Surrogate-model predictions

We ran ML-predicted DFT-HSE06 on N on Ge's site next to interstitial F in diamond-cubic Ge (space group Fd-3m) (remark: shallow levels aren't counted) and found that its transition level (0/2-) above E$_{v}$ is 0.75 eV. We ran ML-estimated DFT-HSE06 on the N-vacancy pair (N$_{\mathrm{Al}}$–V$_{\mathrm{Al}}$) in AlN and found that its binding energy E$_{b}$ for neutral defects (energy released on pairing) is 2.65 eV. When Pd on Si's site next to interstitial Li in diamond cubic Si (space group Fd-3m) is calculated with ML-estimated DFT-HSE06 (remark: shallow levels aren't counted), the acceptor level (0/-) above E$_{v}$ is 0.92 eV. When the P-O pair (P$_{\mathrm{O}}$–O$_{\mathrm{i}}$) in monoclinic Ga$_{2}$O$_{3}$ is calculated with ML-DFT-HSE06 (remark: shallow levels aren't counted), the transition level (-/3-) above E$_{v}$ is 3.92 eV. We ran ML-predicted DFT-HSE06 on Cl on N's site next to Y on Ga's site in wurtzite GaN (space group P63mc) and found that its binding energy E$_{b}$ for neutral defects (energy released on pairing) is 0.14 eV. We ran surrogate DFT-HSE06 on a vacancy of Mg next to interstitial K in MgO (space group Fm-3m) and found that its binding energy E$_{b}$ for Fermi level at the valence band maximum (energy released on pairing) is 1.12 eV. We ran ML-estimated DFT-r2SCAN on interstitial Fe diffusion in ZnO (+2 charge state) and found that its migration barrier is 0.84 eV. When B on C's site next to interstitial N in 4H-SiC (space group P63mc) is calculated with estimated DFT-HSE06, the binding energy E$_{b}$ for (B$_{\mathrm{C}}$-N$_{\mathrm{i}}$)$^{••}$ from B$_{\mathrm{C}}^{×}$ + N$_{\mathrm{i}}^{••}$ (energy released on pairing) is 3.44 eV. We ran ML-predicted DFT-HSE06 on C on O's site next to F on O's site in θ-Al2O3 (space group C2/m) and found that its binding energy E$_{b}$ for Fermi level at the conduction band minimum (energy released on pairing) is 1.04 eV. We ran ML-predicted DFT-HSE06 on the Sb-O pair (Sb$_{\mathrm{La}}$–O$_{\mathrm{i}}$) in A-La$_{2}$O$_{3}$ (remark: shallow levels aren't counted) and found that its transition level (0/2-) above E$_{v}$ is 3.17 eV. When the Al-Si pair (Al$_{\mathrm{Zr}}$–Si$_{\mathrm{O}}$) in baddeleyite (ZrO$_{2}$) is calculated with estimated DFT-HSE06, the binding energy E$_{b}$ for (Al$_{\mathrm{Zr}}$-Si$_{\mathrm{O}}$)′′ from Al$_{\mathrm{Zr}}$′ + Si$_{\mathrm{O}}$′ (energy released on pairing) is 0.92 eV. We ran ML-DFT-r2SCAN on I migration by the interstitial mechanism in GaP (space group F-43m) (zinc-blende, charge -1) and found that its migration barrier is 1.02 eV.